These calculated values have been blurred a little, so none is exact

Within approximate HSE06, O at a site normally held by N immediately neighbouring one N atom in an interstitial position in w-AlN is found to have an energy gain upon O_N(+1) + N_i(-1) → O_N–N_i(0) of 1.27 eV.

Interstitial C next to interstitial C in silicon was studied in approximate HSE06, where its binding energy (positive if they attract) (C_i(-1) + C_i(0) → C_i–C_i(-1)) equals 2.77 eV.